# Learned estimates of DFT results for possibly hypothetical materials

| Formula | Symmetry | Theory | Remark | Result |
|---|---|---|---|---|
| double-layer WTe2 | - | ML-r2SCAN+rVV10 | this method failed a lab check | work of separation 0.341 J/m² |
| OsOCl4 | P2_1/c, #14 | ML-r²SCAN | - | predicted band gap 1.10 eV |
| Sr2ZrSbO8 | Cmmm | ML-r2SCAN+U | - | energy of formation -2.51 eV/atom |
| BaHCl(001) covered by CoAl(110) | - | ML-r2SCAN+rVV10 with HSE06 band edges | this method failed a lab check | electron barrier 1.98 eV |
| I4/mmm RbAgO(100) on I-42d CuGaS2(103) | - | ML-r2SCAN+rVV10 with HSE06 band edges | - | valence offset (film less substrate) -0.27 eV |
| CuScS2(11-20) on top of ZnFe2O4(111) | - | ML-r2SCAN+rVV10 with HSE06 band edges | - | valence offset (film less substrate) 1.59 eV |
| AuInTe2 | P6_3/mmc, #194 | ML-r²SCAN | - | bulk modulus 44.7 GPa |
| MoFe6Sb4 | I4mm | ML-r²SCAN | - | plasma frequency 2.18 eV |